Task: estimate the ML-hybrid DFT (HSE06) result for an O_Te center in CsAlAgTeIr [P213] (remark: further charges may be stable).
Answer: transition level above valence band (0/-1) 0.99 eV

Task: estimate the ML-hybrid DFT (HSE06) result for an O_i center in CaSiO3 [R-3] (remark: further charges may be stable).
Answer: transition level above valence band (+1/0) 1.09 eV

Q: What does ML-DFT (r2SCAN) give for Y3Ga4AgAs6Pd5 [Imm2]?
A: The estimated band gap is 0.00 eV.

Task: estimate the ML-DFT (r2SCAN) result for Ni6ScCaP5 [Pm].
Answer: plasma frequency 3.01 eV